Estimates, from a fitted model

ML-estimated band gap [electron-volts]:
La$_{0.74}$Y$_{0.26}$H$_{3}$: 2.1
InSbSCl$_{4}$: 3.1
Rb$_{2}$GeB$_{1.6}$Gd$_{2.4}$O$_{9}$: 5.2
InAg(MoO$_{4}$)$_{2}$: 2.8
Cs$_{3}$Bi$_{1.9}$Sb$_{0.1}$Br$_{9}$ [P$\bar{3}$m1]: 2.6
BaO6: 1.8
Zr$_{0.96}$Cu$_{0.04}$O$_{2}$: 4.4
CuP$_{3}$: 1.3